Compound	Symmetry	Case	Functional	Result
CoPd5Bi4Se4	C2	-	ML-r²SCAN	predicted VBM–CBM gap 0.00 eV
TlHfS2Cl	P21/m	-	ML-r2SCAN+rVV10	effective mass of holes 0.70 m_0
VIr/AlAs (110) Schottky contact	-	-	ML-r²SCAN	interfacial energy 1.15 J m⁻²
Dy3NiAlS7	P63	at 300 K	ML-r²SCAN	lattice thermal conductivity κ_pure of isotopically pure material 1.73 W/mK